{"formula": "monoclinic AgAlSi2O6", "sg": "C2/c, #15", "case": "vacant Ag site", "xc": "ML-HSE", "remark": "further charges may be stable", "(-1/0) CTL above the VBM [eV]": 0.87}
{"formula": "tetragonal Hf2ON2", "sg": "I4/mmm, #139", "case": "S at the N position", "xc": "ML-r²SCAN with HSE06 band edges", "remark": "further charges may be stable", "(-1/0) CTL above the VBM [eV]": 2.67}
{"formula": "orthorhombic LaScO3", "sg": "Pnma, #62", "case": "Eu at the La position", "xc": "ML-r²SCAN with HSE06 band edges", "remark": "further charges may be stable", "(-1/0) CTL above the VBM [eV]": 3.52}
{"formula": "cubic ScPdSb", "sg": "F-43m, #216", "case": "Te at the Sb position", "xc": "ML-HSE", "remark": "further charges may be stable", "(-1/0) CTL above the VBM [eV]": 0.59}
{"formula": "tetragonal Ag2BeZrSe4", "sg": "I-4, #82", "case": "Br at the Se position", "xc": "ML-DD-RSH-CAM", "remark": "further charges may be stable", "(-1/0) CTL above the VBM [eV]": 2.46}
{"formula": "tetragonal ZnCN2", "sg": "I-42d, #122", "case": "Li at the Zn position", "xc": "ML-r²SCAN with HSE06 band edges", "remark": "further charges may be stable", "(-1/0) CTL above the VBM [eV]": 1.06}
{"formula": "rhombohedral ScSbSe3", "sg": "R3m, #160", "case": "P at the Se position", "xc": "ML-HSE", "remark": "further charges may be stable", "(-1/0) CTL above the VBM [eV]": 0.00}
{"formula": "trigonal PbAs2O6", "sg": "P-31m, #162", "case": "As interstitial", "xc": "ML-HSE", "remark": "further charges may be stable", "(-1/0) CTL above the VBM [eV]": 3.17}
{"formula": "tetragonal AgMg2InTe4", "sg": "I-42m, #121", "case": "Li at the Mg position", "xc": "ML-r²SCAN+rVV10 with HSE06 band edges", "remark": "further charges may be stable", "(-1/0) CTL above the VBM [eV]": 0.21}
{"formula": "monoclinic KCuHfS3", "sg": "P2_1, #4", "case": "Li at the S position", "xc": "ML-HSE", "remark": "further charges may be stable", "(-1/0) CTL above the VBM [eV]": 1.69}
{"formula": "orthorhombic SiSe2", "sg": "Fdd2, #43", "case": "vacant Se site", "xc": "ML-r²SCAN+rVV10 with HSE06 band edges", "remark": "further charges may be stable", "(-1/0) CTL above the VBM [eV]": 2.44}
{"formula": "AlVO4", "sg": "P-1", "case": "Al vacancy", "xc": "ML-HSE", "remark": "further charges may be stable", "(-1/0) CTL above the VBM [eV]": 1.61}
{"formula": "Cs3Zn2F7", "sg": "P1", "case": "Li on Zn's site", "xc": "ML-DD-RSH-CAM", "remark": "further charges may be stable", "(-1/0) CTL above the VBM [eV]": 3.26}
{"formula": "tetragonal RhTaO4", "sg": "I4_1md, #109", "case": "Ta-on-Rh antisite", "xc": "ML-r²SCAN with HSE06 band edges", "remark": "further charges may be stable", "(-1/0) CTL above the VBM [eV]": 2.51}
{"formula": "monoclinic Y2ZnPtO6", "sg": "P2_1/c, #14", "case": "N at the O position", "xc": "ML-HSE", "remark": "further charges may be stable", "(-1/0) CTL above the VBM [eV]": 1.68}
{"formula": "hexagonal ZnO", "sg": "P6_3mc, #186", "case": "N at the O position", "xc": "ML-HSE", "remark": "further charges may be stable", "(-1/0) CTL above the VBM [eV]": 1.41}
{"formula": "BeCdSi2P4", "sg": "I-4", "case": "P vacancy", "xc": "ML-DD-RSH-CAM", "remark": "further charges may be stable", "(-1/0) CTL above the VBM [eV]": 1.18}
{"formula": "monoclinic InSbO4", "sg": "P2_1/c, #14", "case": "vanadium at the Sb position", "xc": "ML-r²SCAN with HSE06 band edges", "remark": "further charges may be stable", "(-1/0) CTL above the VBM [eV]": 2.61}
{"formula": "orthorhombic CuNbS3", "sg": "Pnma, #62", "case": "vanadium at the Nb position", "xc": "ML-r²SCAN with HSE06 band edges", "remark": "further charges may be stable", "(-1/0) CTL above the VBM [eV]": 0.58}
{"formula": "tetragonal HgZn4Se5", "sg": "I-4m2, #119", "case": "Li at the Hg position", "xc": "ML-r²SCAN with HSE06 band edges", "remark": "further charges may be stable", "(-1/0) CTL above the VBM [eV]": 0.05}
{"formula": "rhombohedral AgAlO2", "sg": "R-3m, #166", "case": "C at the O position", "xc": "ML-HSE", "remark": "further charges may be stable", "(-1/0) CTL above the VBM [eV]": 2.20}
{"formula": "LiSn4Fe2H13", "sg": "Cmcm", "case": "H vacancy", "xc": "ML-DD-RSH-CAM", "remark": "further charges may be stable", "(-1/0) CTL above the VBM [eV]": 1.71}
{"formula": "monoclinic GeS2", "sg": "P2_1/c, #14", "case": "P at the S position", "xc": "ML-HSE", "remark": "further charges may be stable", "(-1/0) CTL above the VBM [eV]": 1.98}
{"formula": "Sr4AlNbO8", "sg": "P21/c", "case": "Li on Sr's site", "xc": "ML-HSE", "remark": "further charges may be stable", "(-1/0) CTL above the VBM [eV]": 0.84}